# Values estimated by a neural network (not simulated directly)

* junction between AlAs1−xPx (x = 0.375) and In0.1875Al0.8125As0.6875Sb0.3125 grown on AlAs0.25Sb0.75(001): ML-HSE06 + spin-orbit coupling predicted bandgap of In0.1875Al0.8125As0.6875Sb0.3125 1.44 eV
* junction between InxAl1−xAs (x = 0.875) and CdSe1−xTex (x = 0.8125) grown on GaSb(001): ML-HSE06 + spin-orbit coupling predicted bandgap of CdSe0.1875Te0.8125 1.02 eV
* junction between MgS1−xTex (x = 0.5625) and In0.3125Al0.6875As0.9375P0.0625 grown on In0.0625Al0.9375Sb(001): ML-HSE06 + spin-orbit coupling predicted bandgap of In0.3125Al0.6875As0.9375P0.0625 1.03 eV
* junction between Si1−xGex (x = 0.71875) and Si1−xGex (x = 0.53125) grown on Ge(110): ML-HSE06 + spin-orbit coupling predicted bandgap of Si0.46875Ge0.53125 0.89 eV
* junction between AlxGa1−xSb (x = 0.5625) and In0.3125Al0.6875As0.5625Sb0.4375 grown on Al0.5Ga0.5Sb(001): ML-HSE06 + spin-orbit coupling predicted bandgap of In0.3125Al0.6875As0.5625Sb0.4375 1.17 eV
* junction between Zn0.1875Cd0.8125S0.9375Se0.0625 and In0.625Al0.375As0.3125P0.6875 grown on InP(110): ML-HSE06 + spin-orbit coupling predicted bandgap of In0.625Al0.375As0.3125P0.6875 1.61 eV
* junction between Ge1−xSnx (x = 0.125) and Si1−xGex (x = 0.21875) grown on Si(110): ML-HSE06 + spin-orbit coupling predicted bandgap of Si0.78125Ge0.21875 0.92 eV
* junction between GaAs1−xSbx (x = 0.75) and Hg0.6875Zn0.3125S0.875Te0.125 grown on InP(001): ML-HSE06 + spin-orbit coupling predicted bandgap of Hg0.6875Zn0.3125S0.875Te0.125 0.77 eV
* junction between In0.625Ga0.375As0.6875P0.3125 and InxAl1−xAs (x = 0.125) grown on In0.25Al0.75As(001): ML-HSE06 + spin-orbit coupling predicted bandgap of In0.125Al0.875As 1.89 eV
* InSb/GaSb on Hg0.25Zn0.75Te(001): ML-HSE06 + spin-orbit coupling predicted bandgap of GaSb 0.470 eV
* junction between ZnS0.375Se0.25Te0.375 and Si1−xGex (x = 0.875) grown on GaAs(001): ML-HSE06 + spin-orbit coupling predicted bandgap of Si0.125Ge0.875 0.80 eV
* junction between Al0.25Ga0.75As0.1875Sb0.8125 and AlxGa1−xSb (x = 0.5) grown on GaSb(110): ML-HSE06 + spin-orbit coupling predicted bandgap of Al0.5Ga0.5Sb 1.15 eV
* junction between Al0.0625Ga0.9375As0.3125P0.6875 and ZnxMg1−xSe (x = 0.375) grown on GaAs(001): ML-HSE06 + spin-orbit coupling predicted bandgap of Zn0.375Mg0.625Se 2.89 eV
* junction between GaAs1−xPx (x = 0.625) and GaAs1−xPx (x = 0.375) grown on In0.5Al0.5As(110): ML-HSE06 + spin-orbit coupling predicted bandgap of GaAs0.625P0.375 0.66 eV
* Zn0.5625Cd0.4375Se/GaAs0.375Sb0.625 on InP(001): ML-HSE06 + spin-orbit coupling predicted bandgap of GaAs0.375Sb0.625 0.67 eV
* junction between InxGa1−xSb (x = 0.4375) and InxAl1−xAs (x = 0.9375) grown on InP(001): ML-HSE06 + spin-orbit coupling predicted bandgap of In0.9375Al0.0625As 0.482 eV
* junction between In0.0625Al0.5Ga0.4375As and AlAs1−xPx (x = 0.625) grown on InP(001): ML-HSE06 + spin-orbit coupling predicted bandgap of AlAs0.375P0.625 1.50 eV
* junction between InP and In0.1875Al0.5625Ga0.25As0.875Sb0.125 grown on GaAs(001): ML-HSE06 + spin-orbit coupling predicted bandgap of In0.1875Al0.5625Ga0.25As0.875Sb0.125 1.56 eV
* junction between Ge and AlAs0.8125P0.125Sb0.0625 grown on Si0.59375Ge0.40625(001): ML-HSE06 + spin-orbit coupling predicted bandgap of AlAs0.8125P0.125Sb0.0625 1.55 eV
* junction between GaAs1−xPx (x = 0.0625) and GaAs grown on GaAs(110): ML-HSE06 + spin-orbit coupling predicted bandgap of GaAs 1.31 eV
* junction between ZnxMg1−xSe (x = 0.8125) and Al0.125Ga0.875As0.625P0.375 grown on GaP0.9375Sb0.0625(110): ML-HSE06 + spin-orbit coupling predicted bandgap of Al0.125Ga0.875As0.625P0.375 1.72 eV
* junction between In0.875Ga0.125As0.4375P0.5625 and GaSb grown on Al0.25Ga0.75Sb(110): ML-HSE06 + spin-orbit coupling predicted bandgap of GaSb 0.567 eV
* junction between In0.6875Ga0.3125As0.625P0.375 and Hg0.25Zn0.1875Mg0.5625Se grown on InP(001): ML-HSE06 + spin-orbit coupling predicted bandgap of Hg0.25Zn0.1875Mg0.5625Se 2.01 eV
* junction between In0.75Al0.1875Ga0.0625As0.75Sb0.25 and Cd0.1875Mg0.8125S0.125Se0.875 grown on InSb(110): ML-HSE06 + spin-orbit coupling predicted bandgap of Cd0.1875Mg0.8125S0.125Se0.875 1.05 eV